These calculated values have been blurred a little, so none is exact.

In the case of monolayer MoSSe (Se side down) on TiN(100), the unrelaxed separation energy per unit area from approximate r²SCAN+rVV10 is 0.27 J m⁻².
With the approximate DFT (r2SCAN) functional, the segregation energy per defect for a Σ11(113) grain boundary in Cu with O in hole 1, in a 3-fold cell works out to -0.34 eV.
The hole injection barrier for the interface between crystalline Ta3ZrN4 and a-ZrO2, interfacial oxygen 2 nm⁻² (remark: a learned potential made the glass; doubtful), according to approximate r²SCAN with HSE06 band edges, is about 2.93 eV.
Within the approximate hybrid DFT (HSE06) approximation, the band offset CBM(Al0.25Ga0.75As) − CBM(GaAs) for the Al0.25Ga0.75As/GaAs(001) heterojunction takes the value 0.10 eV.
With exchange and correlation described by approximate DFT (r2SCAN), the binding energy of the complex (positive means attraction) for (Be_Ga–F_O)[1+] formed from Be_Ga[0] + F_O[1+] for a defect pair of a F-for-O substitution and a Be-for-Ga substitution in monoclinic gallium(III) oxide is about 0.27 eV.
We report the approximate DFT (r2SCAN) relative energy (As site in bulk-like In0.5Ga0.5As vs. main interface site) for substitutional C on the As site at the In0.5Al0.5As/In0.5Ga0.5As(001) interface (sheet concentration of 1.44×10¹⁴ atoms/cm²) as 0.21 eV.
